Machine-learning estimates, not calculations

Zr₃Si (110)/Cr₃C₂ (001) junction by ML-estimated r²SCAN+rVV10 -> work of separation 4.19 J/m²
Pm-3m TmMg(100) on P42/nmc ZrO2(100) by ML-estimated r²SCAN+rVV10 (remark: this method failed a lab check: work of separation) -> work of separation 1.93 J/m²
Cmcm CaSO4(100) on Cc Ga2Se3(010) by ML-estimated r²SCAN+rVV10 -> work of separation 0.32 J/m²
PtSi (100)/NbGa₃ (101) junction by ML-estimated r²SCAN+rVV10 -> work of separation 3.14 J/m²
In (110)/HoRh (100) junction by ML-estimated r²SCAN+rVV10 -> work of separation 3.34 J/m²
P6222 NbSi2(10-10) on Fd-3m LaPt2(110) by ML-estimated r²SCAN+rVV10 -> work of separation 3.4 J/m²
Ir₂P (111)/Na₄OI₂ (001) junction by ML-estimated r²SCAN+rVV10 (remark: this method failed a lab check: work of separation) -> work of separation 0.49 J/m²
Fm-3m Co2MnSi(110) on I4/mmm CaO2(001) by ML-estimated r²SCAN+rVV10 (remark: this method failed a lab check: work of separation) -> work of separation 3.35 J/m²
NiB (010)/Ta₂AlC (0001) junction by ML-estimated r²SCAN+rVV10 -> work of separation 4.9 J/m²
Pm-3m BaMoO3(100) on P-4m2 Ga2AsP(112) [zincblende (110)] by ML-estimated r²SCAN+rVV10 (remark: this method failed a lab check: work of separation) -> work of separation 0.88 J/m²
orthorhombic SrZrO₃ (010)/Cu₂ZnSnSe₄ (100) junction by ML-estimated r²SCAN+rVV10 -> work of separation 0.51 J/m²
Sr₂TiO₄ (001)/ZnRh₂O₄ (100) junction by ML-estimated r²SCAN+rVV10 -> work of separation 1.44 J/m²
Ti₂O (101̄0)/monoclinic MoO₂ (101̄) junction by ML-estimated r²SCAN+rVV10 -> work of separation 4.9 J/m²
Fm-3m LaTe(100) on P4/mmm FeNi(100) by ML-estimated r²SCAN+rVV10 -> work of separation 2.01 J/m²
Pt (111)/LiCl (001) interface by ML-estimated r²SCAN+rVV10 (remark: this method failed a lab check: a work of adhesion's change between two substrates) -> work of separation 0.57 J/m²
Mg(0001) on YF3(111) (β-YF3 structure) by ML-estimated r²SCAN+rVV10 (remark: this method failed a lab check: a work of adhesion's change between two substrates) -> work of separation 0.55 J/m²
V₃Sb (110)/TiSi₂ (021) (Cmcm) junction by ML-estimated r²SCAN+rVV10 -> work of separation 4.82 J/m²
P-6m2 LiPd(10-10) on P4/nmm CaHI(001) by ML-estimated r²SCAN+rVV10 (remark: this method failed a lab check: work of separation) -> work of separation 0.7 J/m²
Zn (0001)/NbAu₂ (101̄1) junction by ML-estimated r²SCAN+rVV10 -> work of separation 2.45 J/m²
CuAlSe₂ (103)/PtF₄ (110) junction by ML-estimated r²SCAN+rVV10 -> work of separation 1.8 J/m²
Pm-3m LaZn(111) on Pm-3m AuZn(110) by ML-estimated r²SCAN+rVV10 -> work of separation 2.48 J/m²
Y (0001)/BaO-terminated BaTiO₃ (001) interface by ML-estimated r²SCAN+rVV10 (remark: this method failed a lab check: a work of adhesion's change between two substrates) -> work of separation 1.05 J/m²
V₂C (111)/BiF₃ (010) junction by ML-estimated r²SCAN+rVV10 (remark: this method failed a lab check: work of separation) -> work of separation 1.78 J/m²
ZrSi₂ (001)/LaNbO₄ (010) junction by ML-estimated r²SCAN+rVV10 (remark: this method failed a lab check: work of separation) -> work of separation 1.01 J/m²